Surrogate-model predictions

- O2 Zr1 (space group P2_1/c, No. 14), gold hopping between interstitial positions, monoclinic, q=+2: ML-predicted r²SCAN migration barrier 3.16 eV
- Be1 O1 (space group P6_3mc, No. 186), iron hopping between interstitial positions, wurtzite, q=+2: estimated r²SCAN migration barrier 1.7 eV
- ZnTe (space group F-43m), Hf migration by the vacancy mechanism, zinc-blende, on Zn's site, paired with a vacancy of Zn, charge 0: ML-predicted r²SCAN migration barrier 1.48 eV
- In2 O3 (space group Ia-3, No. 206), oxygen-vacancy-assisted migration of oxygen-site arsenic, bixbyite, q=-1: estimated HSE06 migration barrier 2.84 eV
- WSe2 (space group P63/mmc), Be migration by the interstitial mechanism, bulk 2H, charge 0: estimated r²SCAN migration barrier 1.18 eV
- Co1 Si2 (space group Fm-3m, No. 225), silicon-vacancy-assisted migration of silicon-site platinum, fluorite-type: ML-r²SCAN migration barrier 2.07 eV
- Ga1 Sb1 (space group F-43m, No. 216), manganese hopping between interstitial positions, zinc-blende, q=+1: ML-estimated HSE06 migration barrier 0.42 eV
- C1 Si1 (space group P6_3mc, No. 186), carbon-vacancy-assisted migration of carbon-site ruthenium, 4H, q=0: ML-estimated r²SCAN migration barrier 4.66 eV
- Ge (space group Fd-3m, No. 227), nickel hopping between interstitial positions, diamond-cubic, q=+2: ML-predicted HSE06 migration barrier 0.47 eV
- F3 Y1 (space group Pnma, No. 62), boron hopping between interstitial positions, orthorhombic, q=-1: ML-predicted r²SCAN migration barrier 0.99 eV
- O2 Sn1 (space group P4_2/mnm, No. 136), carbon hopping between interstitial positions, rutile, q=0: ML-predicted HSE06 migration barrier 1.74 eV
- Li1 O3 Ta1 (space group R3c, No. 161), strontium hopping between interstitial positions, rhombohedral, q=+2: ML-r²SCAN migration barrier 2.15 eV
- O1 Zn1 (space group P6_3mc, No. 186), zinc-vacancy-assisted migration of zinc-site tin, wurtzite, q=-2: estimated HSE06 migration barrier 1.35 eV
- C1 Ta1 (space group Fm-3m, No. 225), carbon-vacancy-assisted migration of carbon-site arsenic, rock-salt: ML-estimated r²SCAN migration barrier 4.08 eV
- O3 Y2 (space group Ia-3, No. 206), sulfur hopping between interstitial positions, bixbyite, q=-2: ML-predicted r²SCAN migration barrier 1.73 eV
- WS2 (space group P63/mmc), Hf migration by the interstitial mechanism, bulk 2H, charge +2: surrogate r²SCAN migration barrier 1.58 eV